RbLuSe2(0001) (R-3m) with a Cu(100) (Fm-3m) overlayer
functional: ML-r2SCAN+rVV10 with HSE06 band edges
remark: this method failed a lab check
barrier height Φ_Bn: 2.68 eV